Rough figures, taken from calculations and perturbed at random

[approximate HSE06] baddeleyite-type hafnium oxide, substitutional Zr impurity at the Hf site neighboring a substitutional Zr impurity at the Hf site: transition level above valence band (0/-1) = 5.47 eV
[approximate HSE06] 4H-silicon carbide, substitutional Al impurity at the Si site neighboring a substitutional Cl impurity at the C site: binding energy (positive if they attract) (Al_Si(-1) + Cl_C(+2) → Al_Si–Cl_C(+1)) = 1.84 eV